Approximate values from a learned model for known or invented materials (not first-principles results).

Formula & Method & Shortest nearest-neighbour distance across the interface [Å] \\
\hline
Ta2C(01-11) on a hexagonal BN(0001) substrate & ML-r2SCAN+rVV10 & 2.71 \\
Pnma ZrPtGe(100) on P63/m Nb3Te4(10-10) & ML-r2SCAN+rVV10 & 2.63 \\